Values estimated by a neural network for real and hypothetical materials (not first-principles results):

With ML-r2SCAN, we obtain for CuAc₂S₄ [P2₁/c, monoclinic] a widest phonon gap of 43 cm-1. Calculations on Cu₃TmC [Pm-3m, cubic] with ML-r2SCAN yield a widest phonon gap of 238 cm-1. Calculations on Pt₃Cr₄Ti₆Se₂₁S₃ [C2/m, monoclinic] with ML-r2SCAN+rVV10 yield a widest phonon gap of 7 cm-1. Calculations on Pt₄SnHf₄O₁₇ [R3c, rhombohedral] with ML-r2SCAN+U yield a widest phonon gap of 34 cm-1. With ML-r2SCAN+rVV10, we obtain for Be₂TaSbSe₄S₄ [C2/c, monoclinic] a widest phonon gap of 105 cm-1. With ML-r2SCAN, we obtain for MnNi4Au [F-43m] a widest phonon gap of 15 cm-1. Calculations on SnRu7O16 [Immm] with ML-r2SCAN yield a widest phonon gap of 16 cm-1. With ML-r2SCAN, we obtain for SnNiY [F-43m, cubic] a widest phonon gap of 5 cm-1.